Estimated by a model fitted to DFT

Fd-3m LaRh₂(100) grown on R-3m B₆O(01-12)
functional: surrogate r2SCAN+rVV10
remark: this method failed a lab check: work of separation
W_sep: 4 J m-2

Pm-3m TiRu(100) on Pnma SnSe(100)
functional: surrogate r2SCAN+rVV10
remark: this method failed a lab check: work of separation
W_sep: 2.4 J m-2

P4/mmm NbRu(111) grown on R-3m RbTbS₂(10-14)
functional: surrogate r2SCAN+rVV10
remark: this method failed a lab check: work of separation
W_sep: 1.9 J m-2

Im-3m V(111) on P63/mmc PtSn(10-10)
functional: surrogate r2SCAN+rVV10
W_sep: 3.3 J m-2

Ru(0001) on Ca-ended CaTiO3(010) (orthorhombic perovskite structure)
functional: surrogate r2SCAN+rVV10
remark: this method failed a lab check: a work of adhesion's change between two substrates
W_sep: 1.1 J m-2

P42/mmc PtS(101) on F-43m BN(100)
functional: surrogate r2SCAN+rVV10
W_sep: 1.9 J m-2

P6₃/mmc K₃P(10-10) grown on I4/mcm Ba₃SiO₅(110)
functional: surrogate r2SCAN+rVV10
W_sep: 0.9 J m-2

P6/mmm LaGa₂(10-11) grown on Fm-3m SrF₂(110)
functional: surrogate r2SCAN+rVV10
remark: this method failed a lab check: work of separation
W_sep: 0.7 J m-2